Machine-learning estimates, not calculations

wurtzite GaN in P63mc, Ge on Ga's site next to interstitial Cr by ML-predicted HSE06 => pair binding energy (neutral defects, energy released on pairing) 0.2 eV
hafnium oxide (HfO2) in Pca21, complex of the nitrogen interstitial and substitutional aluminum on the hafnium site by ML-predicted HSE06 => pair binding energy ((Al_{Hf}-N_{i})⁻¹ from Al_{Hf}⁻¹ + N_{i}⁰, energy released on pairing) 0.58 eV
3C-silicon carbide in F-43m, complex of a carbon vacancy and substitutional zinc on the silicon site by surrogate HSE06 => pair binding energy (Fermi level in the middle of the gap, energy released on pairing) 3.24 eV
diamond cubic Si in Fd-3m, interstitial Ni next to interstitial Ni by estimated HSE06 => pair binding energy ((Ni_{i}-Ni_{i})⁰ from Ni_{i}⁰ + Ni_{i}⁰, energy released on pairing) 0.12 eV
zincblende aluminum arsenide, complex of the fluorine interstitial and substitutional carbon on the arsenic site by ML-predicted HSE06 => pair binding energy (Fermi level in the middle of the gap, energy released on pairing) -0.03 eV
InGaZnO4 in P2/m, Lu migration by the interstitial mechanism, ordered crystalline, charge +3 by ML-predicted HSE06 => migration barrier 1.51 eV
molybdenite (molybdenum disulfide) in P63/mmc, complex of substitutional niobium on the molybdenum site and substitutional beryllium on the molybdenum site by ML-estimated HSE06 => pair binding energy ((Be_{Mo}-Nb_{Mo})⁻² from Be_{Mo}⁻¹ + Nb_{Mo}⁻¹, energy released on pairing) -0.27 eV
HfSiO4 in I41/amd, Ga on Si's site next to In on Hf's site by ML-HSE06 => pair binding energy (neutral defects, energy released on pairing) 0.54 eV
beta-gallium oxide in C2/m, complex of a native gallium interstitial and substitutional tellurium on the oxygen site by surrogate HSE06 => pair binding energy ((Te_{O}-Ga_{i})⁺³ from Te_{O}⁰ + Ga_{i}⁺³, energy released on pairing) 0.47 eV
cubic gallium arsenide, complex of substitutional bromine on the arsenic site and substitutional bromine on the arsenic site by ML-estimated HSE06 => pair binding energy (Fermi level in the middle of the gap, energy released on pairing) -0.42 eV
zincblende indium phosphide, complex of phosphorus on the indium site and substitutional calcium on the indium site by estimated HSE06 (remark: shallow levels aren't counted) => acceptor level (0/−1) above E_v 1.33 eV
quartz (silica) in P3221, complex of the hydrogen interstitial and substitutional rhenium on the silicon site by ML-predicted HSE06 (remark: shallow levels aren't counted) => double acceptor level (−1/−2) above E_v 7.58 eV
wurtzite zinc oxide, complex of a native zinc interstitial and substitutional titanium on the zinc site by ML-HSE06 => pair binding energy (neutral defects, energy released on pairing) -0.06 eV
bixbyite indium oxide, complex of substitutional molybdenum on the indium site and substitutional molybdenum on the indium site by surrogate HSE06 => pair binding energy (Fermi level at the host's own trapped hole's level, energy released on pairing) -3.39 eV
zincblende zinc selenide in F-43m, complex of the nickel interstitial and a selenium vacancy by ML-estimated HSE06 (remark: shallow levels aren't counted) => transition level (+2/0) above E_v 1.28 eV
lanthanum aluminate (LaAlO3) in R-3c, diffusion of interstitial cobalt, rhombohedral, 3+ charge state by ML-predicted HSE06 => migration barrier 1.69 eV
monoclinic zirconia, complex of substitutional silicon on the oxygen site and substitutional lanthanum on the zirconium site by surrogate HSE06 => pair binding energy (Fermi level in the middle of the gap, energy released on pairing) 1.42 eV
h-boron nitride in P63/mmc, complex of substitutional lithium on the boron site and substitutional carbon on the boron site by ML-HSE06 (remark: shallow levels aren't counted) => donor level (+1/0) above E_v 0.92 eV
α-Al2O3 in R-3c, Be on Al's site next to Sn on Al's site by ML-HSE06 => pair binding energy ((Be_{Al}-Sn_{Al})⁺² from Be_{Al}⁺¹ + Sn_{Al}⁺¹, energy released on pairing) -0.06 eV
cubic diamond (carbon), complex of a vanadium substitutional and a sulfur substitutional by ML-estimated HSE06 (remark: shallow levels aren't counted) => acceptor level (0/−1) above E_v 4.35 eV
rocksalt magnesium oxide, complex of the lithium interstitial and the carbon interstitial by ML-estimated HSE06 => pair binding energy ((C_{i}-Li_{i})⁺² from C_{i}⁺¹ + Li_{i}⁺¹, energy released on pairing) -0.23 eV
La2O3 in P-3m1, P migration by the vacancy mechanism, hexagonal, on O's site, paired with a vacancy of O, charge -1 by surrogate r2SCAN => migration barrier 1.97 eV
alpha-tin monoxide, complex of substitutional zinc on the tin site and substitutional antimony on the tin site by ML-predicted HSE06 => pair binding energy (neutral defects, energy released on pairing) 0.55 eV
cuprous oxide (Cu2O) in Pn-3m, diffusion of interstitial iron, cuprite, 2+ charge state by surrogate r2SCAN => migration barrier 0.38 eV